Machine-learning estimates for real and hypothetical materials (not calculations):

## B2 Fe3 Ga1 (P6/mmm)
ML-DFT-r2SCAN results
plasma frequency: 2.46 eV

## Ba1 Ni5 Sn2 (Immm)
ML-DFT-r2SCAN results
plasma frequency: 3.28 eV